Properties predicted by machine learning for real and hypothetical materials (not first-principles results)

| Formula | Symmetry | System | Functional | Remark | Ionization energy [eV] |
|---|---|---|---|---|---|
| rhombohedral Cs4HgAs2 (10-14) | R-3m | from the bulk band edges | ML-r²SCAN+rVV10 | - | 2.2 |
| triclinic Ho2Cd(SO4)2(TeO3)2 (10-1) | P-1 | from the bulk band edges | ML-HSE06 hybrid DFT | 4f levels left out | 8.1 |
| Na3PO4 | I-43m | (110) surface, from the bulk band edges | ML-r2SCAN meta-GGA | - | 4.6 |
| monoclinic WSi2O6 (100) | C2/c | from the bulk band edges | ML-r²SCAN+U | - | 5.5 |
| monoclinic Sr5Si2N6 (11-1) | C2/m | from the bulk band edges | ML-r2SCAN meta-GGA | - | 2.1 |
| triclinic Lu4O5 (010) | P-1 | from the bulk band edges | ML-HSE06 hybrid DFT | - | 2.9 |
| Sn2CdO2Cl2 | P-42m | (110) surface, from the bulk band edges | ML-HSE06 hybrid DFT | - | 6.1 |
| orthorhombic Zn4InGe2MoO11 (115) | Amm2 | from the bulk band edges | ML-r²SCAN+U | - | 5.6 |